Machine-learning estimates, not calculations

Crystal; Functional; Remark; Work of separation [J/m^2]
Ti₃Al(0001) on BaZrO₃(100); estimated r2SCAN+rVV10; this method failed a lab check: work of separation; 1.95